# A fitted model's guesses (not calculations)

ML-hybrid DFT (HSE06) run on rhombohedral NaBiTiMoO6 (R3, No. 146) finished: predicted VBM–CBM gap = 1.3 eV
ML-DFT (r2SCAN) run on bcc Mg, Nb at infinite dilution finished: solution energy E_sol (elemental solute reference) = 1.2 eV
ML-DFT (r2SCAN) run on triclinic BaVSe4 (P-1, No. 2) finished: E_f = -1.2 eV atom⁻¹
ML-DFT (r2SCAN) run on tetragonal Sr3Y3Ta2NbPb3O18 (P4_2/n, No. 86) finished: electron band mass = 0.9 m0
ML-r2SCAN+rVV10 run on hexagonal Ti2AlC (0001) deposited on cubic CdTe (110) (remark: this method failed a lab check) finished: ideal work of separation (W_sep) = 2.3 J/m²
ML-DFT (r2SCAN) run on orthorhombic Si2Ag3Sn4Pd6Pt6(101) (Pmn2_1, No. 31) finished: WF = 4.7 eV
ML-hybrid DFT (HSE06) run on rhombohedral KPbTiTaO6(11-20) (R3m, No. 160), from the bulk band edges finished: ionization energy = 6.9 eV
ML-r2SCAN+rVV10 run on amorphous Te90Si10 oxide (remark: a learned potential made the glass) finished: density ρ = 5.3 g/cm3
an ML model of the study of adsorption in HSE06+D4 (starting from r2SCAN's structures) run on monoclinic LiYB5O10(11-1) (P2_1/c, No. 14) finished: HSE06-D4 adsorption energy of CO = -1.2 eV
ML-DFT (r2SCAN) run on rhombohedral BaCd3Ta4O14(11-20) (R-3m, No. 166) finished: ionization energy = 5.8 eV
ML-hybrid DFT (HSE06) run on triclinic Ta3SbC8O24 (P-1, No. 2) finished: electronic dielectric constant = 3.2
ML-r2SCAN+rVV10 run on Cs2Mg3Ga4SnSe12 (P-3m1), at 300 K finished: lattice thermal conductivity without isotope scattering = 1.6 W/m-K
ML-DFT (r2SCAN) run on CdGa2Te4 (I-42m) finished: effective mass of holes = 0.5 m0
ML-DFT (r2SCAN) run on Dy3MgV16Mo4 (P-6m2), (11-21) surface finished: E_ads(H) from r2SCAN = -1.2 eV
ML-DFT (r2SCAN) run on rhombohedral La6CoZnCu2 (R-3, No. 148) finished: E_f = -0.1 eV atom⁻¹
ML-r2SCAN+rVV10 run on tetragonal Sn5BiS2(100) (I4/mmm, No. 139) finished: WF = 4.2 eV
ML-DFT (r2SCAN) run on Zr3Ba on top of a-ZrO2 (remark: a learned potential made the glass; this method failed a lab check) finished: effective workfunction Φ_eff = 3.6 eV
ML-r2SCAN+rVV10 run on non-crystalline Bi0.6Na0.09Se0.31 (remark: a learned potential made the glass) finished: modulus of elasticity = 27 GPa
ML-r2SCAN+rVV10 run on fcc Cu (100) deposited on CsCl-type HoMg (100) (remark: this method failed a lab check) finished: ideal work of separation (W_sep) = 2.8 J/m²
ML-DFT (r2SCAN) run on cubic RbNa3Pa4O12 (Im-3, No. 204) finished: effective mass of holes = 1.5 m0
ML-r2SCAN+rVV10 with HSE06 band edges run on ZrTe2 contact to 1L PtSe2 (remark: this method failed a lab check) finished: n-type Schottky barrier height = 0.9 eV
ML-r2SCAN+rVV10 run on SrRe2 (P63/mmc), (0001) surface finished: WF = 2.4 eV
ML-hybrid DFT (HSE06) run on amorphous Mg55Si39Sc6 oxynitride with 35% N (remark: a learned potential made the glass) finished: predicted electronic band gap taking tail states into account = 4.0 eV
ML-DFT (r2SCAN) run on DyTaO4 (C2/c) finished: static dielectric constant κ = 18